Machine-learning estimates for real and hypothetical materials (not simulated directly):

1. tetragonal spinel MnV2O4 (I4_1/amd, #141): ML-r2SCAN G-modulus 55 GPa